Q: What does ML-r²SCAN+U shifted to the HSE06 gap give for Ca2BiCrO6 [P21/m]?
A: The optical absorption coefficient for vertical transitions at a wavelength of 589 nm is 0.2 per μm.

Q: What does ML-r²SCAN+rVV10 shifted to the HSE06 gap give for C₁₀H₈Cl₂P₂Tl [C2/c]?
A: The optical absorption coefficient for vertical transitions at a wavelength of 589 nm is 0.0 per μm.

Task: estimate the ML-r²SCAN+rVV10 shifted to the HSE06 gap result for Mg₃CdIn₈S₁₆ [P2/m].
Answer: optical absorption coefficient for vertical transitions at a wavelength of 589 nm 0.1 per μm

Q: What does ML-r²SCAN shifted to the HSE06 gap give for Ag₂MoTe₄O₁₂ [P-1]?
A: The optical absorption coefficient for vertical transitions at a wavelength of 589 nm is 0.0 per μm.

Q: What does ML-r²SCAN shifted to the HSE06 gap give for Rb2NaMg2H7 [I4/mmm]?
A: The optical absorption coefficient for vertical transitions at a wavelength of 589 nm is 0.0 per μm.

Q: What does ML-r²SCAN shifted to the HSE06 gap give for CdCS₃ [R-3c]?
A: The optical absorption coefficient for vertical transitions at a wavelength of 589 nm is 0.0 per μm.

Q: What does ML-r²SCAN+U shifted to the HSE06 gap give for RbMnP₂O₇ [P2₁/c]?
A: The optical absorption coefficient for vertical transitions at a wavelength of 589 nm is 0.0 per μm.

Task: estimate the ML-r²SCAN shifted to the HSE06 gap result for KNpN₂ [C2/m].
Answer: optical absorption coefficient for vertical transitions at a wavelength of 589 nm 0.0 per μm

Task: estimate the ML-r²SCAN+U shifted to the HSE06 gap result for SrCu10O6 [C222].
Answer: optical absorption coefficient for vertical transitions at a wavelength of 589 nm 0.2 per μm

Q: What does ML-r²SCAN shifted to the HSE06 gap give for Ba₄Ca₆Ta₆Nb₄O₃₅ [P2₁]?
A: The optical absorption coefficient for vertical transitions at a wavelength of 589 nm is 0.0 per μm.

Q: What does ML-r²SCAN+rVV10 shifted to the HSE06 gap give for C₆H₇BrCoTa₂O₃ [P2₁/c]?
A: The optical absorption coefficient for vertical transitions at a wavelength of 589 nm is 0.0 per μm.

Q: What does ML-r²SCAN shifted to the HSE06 gap give for ZnIn₂O₄ (zinc indate) [Fd-3m]?
A: The optical absorption coefficient for vertical transitions at a wavelength of 589 nm is 0.0 per μm.

Task: estimate the ML-r²SCAN+U shifted to the HSE06 gap result for CoTiTeO₆ [P-31c].
Answer: optical absorption coefficient for vertical transitions at a wavelength of 589 nm 0.0 per μm

Q: What does ML-r²SCAN+rVV10 shifted to the HSE06 gap give for Li3LaTeBr4 [R-3m]?
A: The optical absorption coefficient for vertical transitions at a wavelength of 589 nm is 0.0 per μm.

Q: What does ML-r²SCAN+rVV10 shifted to the HSE06 gap give for Rb₃SrMg₂Nb₃S₁₂ [P-1]?
A: The optical absorption coefficient for vertical transitions at a wavelength of 589 nm is 0.0 per μm.

Task: estimate the ML-r²SCAN shifted to the HSE06 gap result for InAl₂CrS₆ [C2/c].
Answer: optical absorption coefficient for vertical transitions at a wavelength of 589 nm 0.0 per μm

Q: What does ML-r²SCAN+rVV10 shifted to the HSE06 gap give for Tl₂H₆N₈O₄ [P-1]?
A: The optical absorption coefficient for vertical transitions at a wavelength of 589 nm is 0.0 per μm.

Q: What does ML-r²SCAN+U shifted to the HSE06 gap give for Fe₄W₂O₉ [Cm]?
A: The optical absorption coefficient for vertical transitions at a wavelength of 589 nm is 4.3 per μm.

Q: What does ML-r²SCAN+U+rVV10 shifted to the HSE06 gap give for Ge2WF8 [P-1]?
A: The optical absorption coefficient for vertical transitions at a wavelength of 589 nm is 0.0 per μm.

Task: estimate the ML-r²SCAN+U shifted to the HSE06 gap result for Ca₂BiNiO₆ [C2/m].
Answer: optical absorption coefficient for vertical transitions at a wavelength of 589 nm 4.5 per μm

Q: What does ML-r²SCAN shifted to the HSE06 gap give for Sr₆HfO₈ [Fm-3m]?
A: The optical absorption coefficient for vertical transitions at a wavelength of 589 nm is 0.0 per μm.

Task: estimate the ML-r²SCAN shifted to the HSE06 gap result for BaCaLaSbO₆ [Pc].
Answer: optical absorption coefficient for vertical transitions at a wavelength of 589 nm 0.0 per μm

Q: What does ML-r²SCAN+U shifted to the HSE06 gap give for CsRb₃Co₃AgCl₁₄ [C2/m]?
A: The optical absorption coefficient for vertical transitions at a wavelength of 589 nm is 10.2 per μm.

Q: What does ML-r²SCAN+rVV10 shifted to the HSE06 gap give for KCeCdSe₃ [Cmcm]?
A: The optical absorption coefficient for vertical transitions at a wavelength of 589 nm is 0.0 per μm.